Output of a DFT surrogate

CsScUSe5 (Cmcm) | ML-r2SCAN+rVV10 | effective mass of holes: 2.18 m_0